Machine-learning estimates for real and hypothetical materials (not first-principles results):

When Ce1 Na2 O4 Sr1 (space group P2/m) is calculated with ML-r2SCAN meta-GGA, the hole density-of-states effective mass is 5.0 m_e.
When Fe1 O6 Tb3 (space group Cmc21) is calculated with ML-r²SCAN+U, the hole density-of-states effective mass is 4.3 m_e.
We ran ML-r2SCAN meta-GGA on Ca2 Cl2 Ge1 N2 (space group C2/m) and found that its hole density-of-states effective mass is 3.51 m_e.
When C11H13BrN2O2 (space group P21) is calculated with ML-r²SCAN+rVV10, the hole density-of-states effective mass is 9.1 m_e.
We ran ML-r²SCAN+rVV10 on Cl6 Fr2 Gd1 Na1 (space group Fm-3m) and found that its hole density-of-states effective mass is 7.5 m_e.
We ran ML-r²SCAN+rVV10 on As2 Na2 Zr1 (space group P-3m1) and found that its hole density-of-states effective mass is 1.14 m_e.
When Br3 K5 O2 Rb2 (space group I4/mmm) is calculated with ML-r²SCAN+rVV10, the hole density-of-states effective mass is 4.6 m_e.
We ran ML-r2SCAN meta-GGA on Zn2SiS4 (space group I-42m) and found that its hole density-of-states effective mass is 2.25 m_e.
When Sc3TlTe3S3 (space group C2/m) is calculated with ML-r²SCAN+rVV10, the hole density-of-states effective mass is 0.86 m_e.
We ran ML-r²SCAN+rVV10 on C10 F10 N4 Ni1 S4 (space group C2/c) and found that its hole density-of-states effective mass is 7.2 m_e.
We ran ML-r2SCAN meta-GGA on Cr1 Na2 Se6 Ti2 (space group P-1) and found that its hole density-of-states effective mass is 3.30 m_e.
When In2 O4 Sn1 (space group Cm) is calculated with ML-r2SCAN meta-GGA, the hole density-of-states effective mass is 2.89 m_e.